Note: every value here is a machine-learned estimate of the named method's result; none was calculated or measured. Some random noise has been added.

[ML-estimated HSE06] The pair stabilization energy (energy saved by combining two neutral defects into a neutral complex) for the O-on-Si substitution next to substitutional Sc on the Si site in SiGe, ordered as zinc blende (the real alloy is random) is 2.0 eV.
Turning to Au on the Si sublattice as a nearest neighbour of one Li atom in an interstitial position in SiGe, ordered as zinc blende (the real alloy is random) (remark: all defects neutral), the ML-estimated HSE06 pairwise binding energy amounts to 1.2 eV.
The short answer is that the ML-estimated HSE06 pair binding energy for a complex of substitutional Nb on the Si site and a single Pd atom replacing Si at nearest-neighbour separation in Si (Fd-3m) (remark: all defects neutral) is about 2.4 eV.
According to ML-estimated HSE06, the association energy (energy released on pairing, with all species neutral) for a single Li atom replacing Si as a nearest neighbour of a single Au atom replacing Si in SiGe equals 0.69 eV.
[ML-estimated HSE06] The trapping energy (energy released when the neutral cluster binds one more neutral interstitial) for the defect in Ge made by adding an interstitial Co atom to a vacancy with three Be on neighbouring lattice sites is 1.8 eV.
